Estimates from a network trained on simulations (not simulated directly)

| formula | symmetry | theory | predicted E_gap [eV] |
|---|---|---|---|
| SCuGe₂ | C2 | ML-r2SCAN | 0.00 |
| Y3Ru2Zn4 | I4mm | ML-r2SCAN | 0.00 |
| Li5N | Immm | ML-r2SCAN | 0.00 |
| BaSnSb₂Se₆ | R3̄ | ML-r2SCAN | 0.72 |
| K₂Sr₁₄Ge₃Te₉ | P1 | ML-r²SCAN+rVV10 | 1.11 |
| Al3Pu(SrO3)4 | C2/c | ML-r2SCAN | 1.60 |
| Ta₂SSi₂ | Imm2 | ML-r2SCAN | 0.00 |
| Mg₃Pd₄As | R3̄m | ML-r2SCAN | 0.00 |